Sr2IrPd3Sn4 (space group P-4m2, no. 115), strontium diffusion via vacancies, path: the easiest by ML-r2SCAN on a learned potential's paths => Em 2.55 eV
TaPd3/InAs(110) by ML-r2SCAN with HSE06 band edges (remark: this method failed a lab check) => electron Schottky barrier -0.39 eV
Si0.09375Ge0.90625/Zn0.6875Mg0.3125S0.0625Se0.9375 on GaAs(001) by ML-HSE06+SOC (remark: this method failed a lab check) => VBM of Si0.09375Ge0.90625 relative to Zn0.6875Mg0.3125S0.0625Se0.9375 1.74 eV
Nb2O5(100) slab (space group C2/c, no. 15), from the bulk band edges by ML-HSE => ionization potential 8.78 eV
Sr2Cu2ZnO2S2 (space group I4/mmm) by ML-HSE => ε∞ 5.29
a-Ge16.1Zn12.5Nb4.8Zr3.3O63.3 by ML-r2SCAN+rVV10 (remark: a learned potential made the glass) => energy of formation -2.05 eV per atom
Na5Br8 (space group I-4, no. 82) by ML-r2SCAN+rVV10 => estimated band gap 0.31 eV
CoPd2F9 (space group C2, no. 5) by ML-r2SCAN+U => mh* 1.76 mₑ
NaVS2(10-10) slab (space group P63/mmc, no. 194), from the bulk band edges by ML-HSE => ionization potential 4.68 eV
K2Ti2O3Se2 (space group C2/m, no. 12) by ML-HSE => ε∞ 4.52
Zr6Si11 (space group Amm2, no. 38) by ML-r²SCAN => estimated band gap 0.00 eV
HoCo2Ge2(001) slab (space group I4/mmm, no. 139) by ML-RPBE => chlorine adsorption energy calculated with the RPBE functional -2.24 eV